Surrogate-model predictions

* antiferrodistortive SrTiO3, niobium–potassium defect pair (Nb_Sr–K_Sr): ML-estimated HSE06 (remark: shallow levels aren't counted) E(+1/0) - E_VBM 2.83 eV
* 2H-WS2 (#194), tellurium–carbon defect pair (Te_S–C_S): ML-predicted HSE06 (remark: shallow levels aren't counted) E(0/-1) - E_VBM 0.66 eV
* ordered Hf0.5Zr0.5O2 (#7), beryllium–beryllium defect pair (Be_i–Be_i), ordered arrangement of the alloy atoms: estimated HSE06 (remark: shallow levels aren't counted) E(0/-2) - E_VBM 5.16 eV
* 4H-SiC, vacancy–phosphorus defect pair (V_Si–P_C): estimated HSE06 (remark: shallow levels aren't counted) E(+1/0) - E_VBM 0.45 eV
* zinc-blende SiGe (F-43m), Al on Ge's site next to Ba on Ge's site, an ordered alloy: surrogate HSE06 (remark: shallow levels aren't counted) E(+1/0) - E_VBM 0.3 eV
* wurtzite AlN (#186), titanium–phosphorus defect pair (Ti_Al–P_N): ML-predicted HSE06 (remark: shallow levels aren't counted) E(0/-1) - E_VBM 4.79 eV
* wurtzite GaN (P63mc), interstitial C next to interstitial Co: surrogate HSE06 (remark: shallow levels aren't counted) E(0/-1) - E_VBM 3.09 eV
* alpha-Al2O3, tungsten–arsenic defect pair (W_Al–As_O): ML-HSE06 (remark: shallow levels aren't counted) E(+1/0) - E_VBM 4.02 eV
* 2H-WSe2 (#194), vacancy–hafnium defect pair (V_Se–Hf_W): ML-estimated HSE06 (remark: shallow levels aren't counted) E(0/-1) - E_VBM 0.18 eV
* wurtzite BeO (#186), germanium–gallium defect pair (Ge_Be–Ga_Be): ML-predicted HSE06 (remark: shallow levels aren't counted) E(+1/-1) - E_VBM 6.91 eV
* MgO (#225), copper–carbon defect pair (Cu_i–C_O): ML-estimated HSE06 (remark: shallow levels aren't counted) E(+4/+3) - E_VBM 1.28 eV
* baddeleyite (ZrO2), antimony–magnesium defect pair (Sb_Zr–Mg_Zr): ML-HSE06 (remark: shallow levels aren't counted) E(+1/-1) - E_VBM 1.23 eV
* monoclinic HfO2 (P21/c), K on Hf's site next to interstitial Be: ML-predicted HSE06 (remark: shallow levels aren't counted) E(-1/-3) - E_VBM 5.09 eV
* InGaZnO4 (P2/m), Zn on Ga's site next to interstitial O, an ordered alloy: estimated HSE06 (remark: shallow levels aren't counted) E(0/-1) - E_VBM 1.4 eV
* Si-I, chromium–tellurium defect pair (Cr_i–Te_Si): estimated HSE06 (remark: shallow levels aren't counted) E(+2/+1) - E_VBM 0.47 eV
* bixbyite In2O3 (#206), chromium–hafnium defect pair (Cr_i–Hf_In): ML-HSE06 (remark: shallow levels aren't counted) E(+4/+3) - E_VBM 0.96 eV
* zinc-blende GaAs (F-43m), As on Ga's site next to interstitial Ni: ML-predicted HSE06 (remark: shallow levels aren't counted) E(+1/0) - E_VBM 0.6 eV